Surrogate-model predictions

crystal	functional	remark	result
Fm-3m Pd(100) on C2/m CoGe(110)	ML-predicted r2SCAN+rVV10	-	ideal work of separation (W_sep) 3.68 J/m2
ZrS(001) on an AgCuS(010) substrate	ML-predicted r2SCAN+rVV10	this method failed a lab check: work of separation	ideal work of separation (W_sep) 0.78 J/m2
C2/m TaSb2(10-1) on Cmc21 Mg2PN3(100)	ML-predicted r2SCAN+rVV10	this method failed a lab check: work of separation	ideal work of separation (W_sep) 0.57 J/m2
LuVO4(100) on a CaMg2N2(0001) substrate	ML-predicted r2SCAN+rVV10	-	ideal work of separation (W_sep) 0.85 J/m2
Ir4Si5(100) on a SnF3(111) substrate	ML-predicted r2SCAN+rVV10	this method failed a lab check: work of separation	ideal work of separation (W_sep) 1.2 J/m2
P6/mmm HfB2(10-11) on Pm-3m TbMg(111)	ML-predicted r2SCAN+rVV10	-	ideal work of separation (W_sep) 2.69 J/m2
RuAl(110) on Pd2Si(11−21) (Fe2P structure)	ML-predicted r2SCAN+rVV10	this method has passed no lab check, and failed one on pairs that react	separation work 3.61 J/m2
NbSe2(0001) on a WSi2(101) substrate	ML-predicted r2SCAN+rVV10	-	ideal work of separation (W_sep) 1.07 J/m2
I4/mcm Fe2B(101) on P21/c BaO2H2(001)	ML-predicted r2SCAN+rVV10	this method failed a lab check: work of separation	ideal work of separation (W_sep) 0.94 J/m2
F-43m AlP(111)A on Fd-3m C(111)	ML-predicted r2SCAN+rVV10	-	ideal work of separation (W_sep) 3.16 J/m2
SrTiO3(100) on an ilmenite-type CaSnO3(10-14) substrate	ML-predicted r2SCAN+rVV10	-	ideal work of separation (W_sep) 1.33 J/m2
Ca4Sb2O(001) on a CaO(100) substrate	ML-predicted r2SCAN+rVV10	-	ideal work of separation (W_sep) 0.72 J/m2